Estimates for ideal, clean interfaces

NiAl(110) bonded to B-terminated ReB2(0001); ML-r2SCAN+rVV10 (remark: this method has passed no lab check, and failed one on pairs that react); work of separation 2.72 J/m²
R-3 CaSnF6(01-12) on F-43m AlAs(110); ML-r2SCAN+rVV10; work of separation 0.8 J/m²